# Predictions of a model fitted to DFT for real and hypothetical materials

[ML-r2SCAN+rVV10] vanadium gallium tin antimonide (VGaSn3Sb2) (No. 139): predicted band gap including spin-orbit coupling = 0.00 eV